Surrogate-model predictions

crystal; theory; remark; work of separation [J/m²]
Pm-3m HoHg(111) grown on F-43m CdSe(100); ML-predicted r2SCAN+rVV10; this method failed a lab check: work of separation; 2.31
Fm-3m NdS(100) grown on F-43m CdS(110); ML-predicted r2SCAN+rVV10; this method failed a lab check: work of separation; 1.01
Fm-3m Pd(110) grown on I4/m Nb5Se4(110); ML-predicted r2SCAN+rVV10; -; 2.42
P42/mnm V8N(110) grown on P63/mmc MnSb(10-10); ML-predicted r2SCAN+rVV10; -; 2.97
I4/mcm Ta2Ni(101) on Cmc21 K2Se3(110); ML-predicted r2SCAN+rVV10; this method failed a lab check: work of separation; 2.78
Pnma PbCl2(001) grown on R-3c Ga2O3(0001); ML-predicted r2SCAN+rVV10; -; 0.73
Fd-3m LuRh2(100) grown on Fm-3m NdTe(100); ML-predicted r2SCAN+rVV10; -; 2.17
Cmcm ScSi(010) grown on Cmcm ZrGe2(021); ML-predicted r2SCAN+rVV10; -; 2.02